Estimates, from a fitted model

Columns: ML-estimated formation enthalpy [eV/atom]; ML-estimated room-temperature thermal conductivity [W/(cm K)]; ML-estimated Debye temperature [K]; ML-estimated bulk modulus [GPa]; ML-estimated melting point [K]
MoNi<sub>2</sub> | -0.08, 0.409, 460, 235, 1738
ZrO<sub>3</sub> | -2.9, 0.069, 510, 141, 1828
Ba<sub>3</sub>N<sub>2</sub> | -0.67, 0.0112, 160, 36.7, 1203
SmSCl | -2.5, 0.0136, 260, 60, 1444
Y<sub>10</sub>Ti<sub>3</sub>Ga<sub>6</sub>Co<sub>6</sub>Sn<sub>3</sub> | -0.60, 0.0252, 310, 85, 1450
Sc<sub>8</sub>Se<sub>9</sub> (R-3m) | -1.9, 0.125, 330, 84, 2257
Li<sub>8</sub>YbMo<sub>6</sub> | 0.11, 0.179, 270, 56, 1050
PrTaO<sub>4</sub> | -3.5, 0.0254, 400, 156, 2146
Mg<sub>2</sub>Zr<sub>3</sub>O<sub>8</sub> | -3.6, 0.054, 570, 149, 2265
RbTaSe<sub>2</sub>O<sub>7</sub> | -1.8, 0.0153, 260, 29.9, 1145
GdO<sub>2</sub> | -3.3, 0.053, 400, 160, 2426
AuS | -0.04, 0.0408, 140, 34.7, 858
K<sub>2</sub>PbSe<sub>2</sub>O<sub>8</sub> | -1.3, 0.0105, 260, 40.0, 979
NiB<sub>2</sub> | -0.15, 0.496, 740, 241, 1679
Cs<sub>2</sub>ReI<sub>6</sub> | -0.9, 0.0055, 96, 11.8, 875
Y2Rh2WO9 | -2.5, 0.0284, 430, 174, 1857
CuH<sub>8</sub>Cl<sub>2</sub>O<sub>4</sub> (Pbcn) | -1.0, 0.0216, 340, 24.7, 504
YH6C3O9 | -1.5, 0.0203, 360, 27.6, 629
HfAl<sub>1.86</sub>Zn<sub>1.14</sub> | -0.44, 0.55, 410, 109, 1561
CaI<sub>3</sub>Rb | -1.8, 0.0064, 120, 13.8, 845
Ge<sub>2</sub>Au | 0.01, 0.184, 240, 94, 756
TlTa3 | 0.09, 0.111, 200, 171, 1987
SrS<sub>6</sub> | -0.68, 0.0136, 220, 20.2, 645
YbTe<sub>3</sub> | -0.9, 0.145, 170, 42.0, 1235
Nd<sub>2</sub>TiS<sub>5</sub> | -2.0, 0.0125, 330, 84, 1757
Li<sub>3</sub>Mo<sub>2</sub>BrO<sub>7</sub> | -2.1, 0.0183, 320, 38.2, 1040
NaBaN | -0.36, 0.0180, 220, 42.9, 982
BaGdH<sub>5</sub> | -0.63, 0.0238, 310, 44.9, 1166
Ni<sub>7</sub>Zn<sub>12</sub> | -0.26, 0.87, 370, 123, 1159
NdCe (Pm-3m) | -0.06, 0.100, 140, 27.9, 1074
Co<sub>2</sub>Sb<sub>2</sub>O<sub>7</sub> | -1.5, 0.079, 510, 183, 1708
Mo<sub>2</sub>O<sub>3</sub> | -1.9, 0.221, 500, 212, 1930